Estimates, from a fitted model

Columns: ML-estimated band gap [electron volts]; ML-estimated thermal conductivity [W/(cm K)]; ML-estimated atomic volume Ω [Å³]
B2ClCN3 is 5.27, 0.087, 13.90
Lu4BrCl3O4 (P4/nmm, no. 129) is 5.91, 0.0383, 17.86
CaMg2P2 is 2.15, 0.067, 21.7
Ga0.06In1.94O3 is 3.36, 0.085, 12.76
InAs0.71Sb0.29 is 0.18, 0.081, 29.6
Co2Sr2Se2O3 is 1.11, 0.0233, 16.63
Li0.24Zn0.5Ge1.5Ga0.76N3 is 3.24, 0.134, 11.70
Hg12Ge17B8O58 (P-4, no. 81) is 3.60, 0.0228, 11.99
La0.98Bi0.02TaO4 is 4.21, 0.0210, 13.58
HfCs4Se4 is 3.00, 0.0051, 41.2
Hf0.32Ti1.68O4 is 3.17, 0.0307, 10.81
As1.96Sb0.04S3 is 2.46, 0.0154, 23.8
Hg3Na2Se4 is 1.47, 0.00481, 25.8
Pb2.09Sn0.91O4 (Pbam, no. 55) is 2.60, 0.0176, 16.07
Sn2NaN3 is 1.82, 0.141, 13.58
La3AgGeO7 is 3.89, 0.0140, 15.31
AlMg2KTe4 is 2.65, 0.0107, 32.0
Sn2Cu4ZnMnS8 is 1.48, 0.0227, 20.1
PSe2 is 2.26, 0.0284, 26.8
TmH4P2.94As0.06O11 is 6.93, 0.0173, 11.38
YbTaS3.2O0.8 is 1.74, 0.0184, 19.33
GdAsSe3 is 1.13, 0.0088, 24.6
IrNiSm2O6 is 0.58, 0.0341, 11.77
HgCs2S2 is 3.31, 0.0063, 37.2